Estimates, from a fitted model

The ML-estimated volume per atom of Sm3Ge13Mg4 is 22.1 Å³.
The ML-estimated volume per atom of NaSiSO4F is 12.4 Å³ at ambient temperature.
The ML-estimated average atomic volume of CsInI3 (C2/m) at room temperature is 46.2 Å^3.
Working with CuN3H5C5BrO? Remember its ML-estimated volume per atom is 12.48 Å³.
Near room temperature, the ML-estimated average atomic volume of Si7H5F5OTi is 13.5 Å³.
LaIr2BAl2 (P4/mmm) has an ML-estimated volume per atom of 16.54 Å³ at room temperature.
fwiw the ML-estimated atomic volume of Zn2H18Br7N9C3 is 13.7 Å³
HoFe4O has an ML-estimated average volume per atom of approximately 13.25 Å³.
Input parameters for CSeClBr3 [P21/c]: ML-estimated volume per atom V₀ = 29 Å³
RT ML-estimated volume per atom of Gd3Pt7Ge4: 18.1 Å³
Short answer: ML-estimated mean atomic volume of CsAl2Br7 is 36.8 Å³.
K2MgInF7 (Pnma) -> ML-estimated mean atomic volume: 14.48 Å^3